ML-HSE06 with spin–orbit coupling predicts that an InAs/Al0.4375Ga0.5625As0.0625Sb0.9375 heterostructure, pseudomorphic on In0.75Al0.25As(001) (remark: this method failed a lab check) has a conduction band discontinuity ΔE_c (positive if higher in the second layer) of 1.2 eV.

ML-r²SCAN+rVV10 with HSE06 band edges predicts that Mg on Ga's site in GaSb [P63mc] (remark: further charges may be stable) has an E(0/-1) - E_VBM of 0.0 eV.

ML-RPBE gives the (10-1) surface of TbSn3Bi5 [Pm] a DFT-RPBE adsorption energy E_ads of N of 0.7 eV.

ML-DFT-r2SCAN gives a neutral F vacancy defect in BaCdFP [P63mc] (F-rich) an E_form of 6.1 eV.